Estimates, from a fitted model

Columns: ML-estimated band gap [electron volts]; ML-estimated total thermal conductivity [W/(m K)]; ML-estimated Debye temperature Θ_D [kelvin]
CsZr0.87Ge0.13Br3 1.1 0.442 150
LaAgGeS4 2.8 0.81 250
Hg2MoP3Cl6 1.8 0.88 150
Sr2PtO4 1.8 2.85 380
BaGa2Ge2Se6 2.1 0.59 200
PbBi0.09Sb1.91Te4 0.24 0.90 170
Zn0.93Ga0.07P0.1S0.9 2.9 4.85 350
La1.75Ca0.25NiO4 3.5 2.32 400
In0.34Ga0.66As0.1Sb0.9 0.46 4.47 250
Tb(HoS2)3 2.2 1.52 280
Cu1.79Ag0.21ZnSnS4 1.5 2.82 300
SrS0.95O0.05 [Fm-3m] 4.2 6.5 320
C0.8N0.2 3.2 63 640
Rb0.1Cs0.9Sm2CuSe4 [Cmcm] 1.5 0.94 210
Al3CuTe2P2 1.7 4.77 320
Rb3Ta3(BO6)2 4.2 2.18 400
Sr3F3BiSe3 1.4 1.12 250
Mg2Lu2O5 5.9 3.70 460
Te0.1SnS0.9 1.0 0.82 220
AsNaGa2Te4 0.9 0.81 170
SmNa0.0752Pb0.8648O2 2.8 2.50 250
Mn0.77Zn0.23GeN2 [Pna21] 2.6 9.6 540
Ga2FeH2Se5 2.0 2.56 210
Rb2La2As2S9 2.6 0.93 210
AgSrClO 2.9 1.82 230
Sc2Ba3TeS3.75O1.25 2.2 1.21 240
NaH(TeO3)2 3.2 1.52 330
La2In0.033Ga0.297SbS5 1.9 0.92 260
W2Br2O 1.7 3.15 150
Rb4Zn4Cd12As9P3 0.73 1.12 200
NaAl5S8 3.6 2.22 350
BaB5.82Al0.18 2.2 19.6 770